| formula | symmetry | system | method | remark | result |
|---|---|---|---|---|---|
| BiGe3In4S2Se6 | P3m1, #156 | - | ML-r²SCAN+rVV10 | - | modulus of rigidity 15 GPa |
| Sb/InGaP2(001) metal-semiconductor junction | - | - | ML-DFT (r2SCAN) | - | γ_int 0.5 J m-2 |
| hafnium niobium oxide HfNb3O6 | R-3, #148 | fluorine-for-oxygen substitution, in the growth environment that most promotes this defect | ML-r²SCAN with HSE06 band edges | further charges may be stable | formation energy with the Fermi level at midgap 0.9 eV |
| rubidium potassium indium chloride RbK3In2Cl6 | C2/m, #12 | - | ML-r²SCAN+rVV10 | - | hole effective mass 9 mₑ |
| O dissolved in Mo at 400 K | - | - | ML-DFT (r2SCAN) | - | free energy change per solute atom on segregation from the bulk to grain boundaries -2.7 eV |
| calcium tantalum hafnium oxide Ca2TaHfO6 | P21/m, #11 | (100) face | ML-r²SCAN+U | - | γ_surf 1.2 J m-2 |
| zinc lanthanum hafnium nitride ZnLa3HfN5 | R3m, #160 | - | ML-DD-RSH-CAM with spin-orbit coupling | - | estimated band gap 1.6 eV |
| GeHfS | P4/nmm, #129 | - | ML-DFT (r2SCAN) | - | plasma energy ħω_p 3.2 eV |